At the ML-r2SCAN+rVV10 level, a-As₆₁Ge₂₃Zr₁₆ (remark: a learned potential made the glass) shows a tensile modulus of 57 GPa.
At the ML-r2SCAN+rVV10 level, amorphous Ti56Sr31Mg13 oxide (remark: a learned potential made the glass) shows a tensile modulus of 88 GPa.
At the ML-r2SCAN+rVV10 level, amorphous Si57Nb24Ta19 oxide (remark: a learned potential made the glass) shows a tensile modulus of 64 GPa.
At the ML-r2SCAN+rVV10 level, a-Zn₀.₅₈Sn₀.₂₈Ga₀.₁₄O₁.₃₅ (remark: a learned potential made the glass) shows a tensile modulus of 109 GPa.